crystal & space group & theory & remark & predicted E$_{g}$ [eV] \\
\hline
MnScMo$_{3}$O$_{8}$ & Cc & ML-r2SCAN+U & - & 1.76 \\
Cs3RbPb2SnSi & Cc & ML-r2SCAN+rVV10 & - & 1.09 \\
Cs$_{3}$InSb$_{2}$ & Ibam & ML-r2SCAN+rVV10 & - & 0.95 \\
Y$_{2}$IrAlC & P4/mmm & ML-r2SCAN & - & 0.00 \\
PaVIr2Au2 & C2/m & ML-LDA & - & 0.00 \\
Zr$_{3}$Co$_{2}$Au$_{3}$ & P$\bar{6}$2m & ML-r2SCAN & - & 0.00 \\
Ce$_{3}$Ni$_{6}$Ga$_{5}$ & P321 & ML-r2SCAN & - & 0.00 \\
LiBaLuS$_{3}$ & Cmcm & ML-r2SCAN+D4 & - & 2.20 \\
Ga$_{3}$PdIn$_{3}$Sn$_{2}$ & P$\bar{6}$2m & ML-r2SCAN & - & 0.00 \\
Ca$_{2}$Cu$_{3}$GeSi$_{4}$ & P$\bar{4}$m2 & ML-r2SCAN & - & 0.00 \\
Rh$_{6}$Cu$_{5}$Zn & Cmmm & ML-r2SCAN & - & 0.00 \\
SrCaIr$_{2}$Ta$_{2}$ & P4mm & ML-r2SCAN & - & 0.00 \\
Rb2MgI8 & Pnma & ML-TASK & - & 2.17 \\
BiSnSbO$_{6}$ & P312 & ML-TASK & - & 3.40 \\
Mg$_{4}$TiIn$_{5}$ & P$\bar{6}$m2 & ML-r2SCAN & - & 0.00 \\
NdZn$_{2}$O$_{2}$(BO$_{3}$) & C2/m & ML-r2SCAN & 4f levels left out & 3.15 \\
Fe$_{6}$AlSi$_{5}$ & Immm & ML-r2SCAN & - & 0.00 \\
LaCe$_{3}$N$_{4}$ & Cmmm & ML-r2SCAN & - & 0.00 \\
Pd12SnSb3 & P4/mmm & ML-r2SCAN & - & 0.00 \\
BaCu$_{2}$F$_{3}$ & P3$_{1}$12 & ML-r2SCAN+U & - & 0.00 \\
SbTe$_{2}$ & Cmce & ML-r2SCAN+rVV10 & - & 0.00 \\
NdHf$_{3}$H$_{4}$C$_{5}$O$_{6}$ & C2/c & ML-r2SCAN+rVV10 & 4f levels left out & 0.70 \\
ZnIn$_{2}$SnP$_{4}$ & P321 & ML-r2SCAN+rVV10 & - & 0.76 \\
Y4AuTe3 & Cmmm & ML-r2SCAN+rVV10 & - & 0.00 \\